Surrogate-model predictions

ML-estimated r2SCAN+rVV10 run on P6_3/mmc NbSe2(0001)/P-3m1 MgAl2C2(0001) interface (remark: this method failed a lab check: work of separation) finished: work of separation = 1.42 J/m^2
ML-estimated r2SCAN+rVV10 run on Fd-3m YRh2(100)/P-43m Cu3TaTe4(100) interface (remark: this method failed a lab check: work of separation) finished: work of separation = 1.64 J/m^2
ML-estimated r2SCAN+rVV10 run on Fm-3m NaH(100)/P-3m1 Mg3Sb2(0001) interface finished: work of separation = 0.64 J/m^2
ML-estimated r2SCAN+rVV10 run on Fm-3m Ni(111)/Pn-3m Ag2O(100) interface (remark: this method failed a lab check: work of separation) finished: work of separation = 3.3 J/m^2
ML-estimated r2SCAN+rVV10 run on P6/mmm BaAg5(11-21) on P21/c MoO2(010) finished: work of separation = 1.16 J/m^2
ML-estimated r2SCAN+rVV10 run on Pnma PtSi(011)/P6_3/mmc Tl(10-10) interface finished: work of separation = 1.49 J/m^2
ML-estimated r2SCAN+rVV10 run on I4/mcm V5Si3(100)/Fm-3m Rh2P(111) interface finished: work of separation = 4.27 J/m^2
ML-estimated r2SCAN+rVV10 run on P4_2/nmc ZrO2(100)/Pm-3m RbCaF3(110) interface finished: work of separation = 1.56 J/m^2
ML-estimated r2SCAN+rVV10 run on Pm-3m PdCu3(110)/Fm-3m Au(110) interface finished: work of separation = 2.91 J/m^2
ML-estimated r2SCAN+rVV10 run on Cmcm ZrSi(111)/P6_3/mmc WSe2(0001) interface (remark: this method failed a lab check: work of separation) finished: work of separation = 0.47 J/m^2
ML-estimated r2SCAN+rVV10 run on P2/c ScTaO4(010)/R-3c InBO3(10-14) interface finished: work of separation = 1.02 J/m^2
ML-estimated r2SCAN+rVV10 run on Pm-3m ErMg(100)/F-43m InP(100) interface (remark: this method failed a lab check: work of separation) finished: work of separation = 3.13 J/m^2
ML-estimated r2SCAN+rVV10 run on Pm-3m PaIr3(100)/Pa-3 RuTe2(100) interface (remark: this method failed a lab check: work of separation) finished: work of separation = 2.45 J/m^2
ML-estimated r2SCAN+rVV10 run on Pm-3m Pd3Sn(111)/P6_3/mmc Hf(0001) interface finished: work of separation = 4.14 J/m^2
ML-estimated r2SCAN+rVV10 run on P63/mmc Er(0001) on P63/mmc Ta3AlC2(0001) finished: work of separation = 3.76 J/m^2
ML-estimated r2SCAN+rVV10 run on I41/amd YSi2(001) on P-6m2 ZrTe(11-20) finished: work of separation = 1.52 J/m^2
ML-estimated r2SCAN+rVV10 run on Cu(001) on LiGaO2(100) (β-NaFeO2 structure) (remark: this method failed a lab check: a work of adhesion's change between two substrates) finished: work of separation = 1.76 J/m^2
ML-estimated r2SCAN+rVV10 run on P4/nmm InBi(001) on I4/mmm Na2HgO2(001) (remark: this method failed a lab check: work of separation) finished: work of separation = 0.33 J/m^2
ML-estimated r2SCAN+rVV10 run on Fm-3m TiC(100)/P6_3mc BeO(10-10) interface (remark: this method failed a lab check: work of separation) finished: work of separation = 0.7 J/m^2
ML-estimated r2SCAN+rVV10 run on Cmcm ZrSi(010)/P6_3/mmc SrAgP(10-10) interface (remark: this method failed a lab check: work of separation) finished: work of separation = 0.94 J/m^2
ML-estimated r2SCAN+rVV10 run on Pnma PtSi(100)/R32 Ni3Se2(01-12) interface finished: work of separation = 2.02 J/m^2
ML-estimated r2SCAN+rVV10 run on Fm-3m Al(111)/I4/mmm Ba2SnO4(001) interface (remark: this method failed a lab check: work of separation) finished: work of separation = 1.11 J/m^2
ML-estimated r2SCAN+rVV10 run on Fm-3m Rh2P(100)/P4/mmm MnPt(101) interface finished: work of separation = 4.1 J/m^2
ML-estimated r2SCAN+rVV10 run on I4/mmm HfH2(101)/P2_12_12 Pd7Se4(010) interface finished: work of separation = 2.48 J/m^2
ML-estimated r2SCAN+rVV10 run on P4_2/mnm Bi2MgO6(100)/P4_2/mnm ZnF2(100) interface finished: work of separation = 1.98 J/m^2
ML-estimated r2SCAN+rVV10 run on C2/m TiO(20-1)/Pm-3m FeRh(100) interface finished: work of separation = 3.94 J/m^2
ML-estimated r2SCAN+rVV10 run on C2/m CuAl(001)/Pm-3m Pd3Sn(100) interface finished: work of separation = 4.66 J/m^2
ML-estimated r2SCAN+rVV10 run on P6_3/mmc Na3Sb(10-10)/P6_3mc CdBr2(0001) [4H polytype] interface finished: work of separation = 0.26 J/m^2
ML-estimated r2SCAN+rVV10 run on I222 Ag2BaSnS4(100) on P-3m1 La2O3(0001) finished: work of separation = 0.67 J/m^2
ML-estimated r2SCAN+rVV10 run on P63/mmc Dy(0001) on P63/mmc Hf(10-10) finished: work of separation = 2.93 J/m^2
ML-estimated r2SCAN+rVV10 run on I4/mmm In(101)/I4/mcm Co2B(211) interface finished: work of separation = 2.41 J/m^2
ML-estimated r2SCAN+rVV10 run on Pnma SrGd2O4(001)/Fddd InOF(011) interface finished: work of separation = 1.59 J/m^2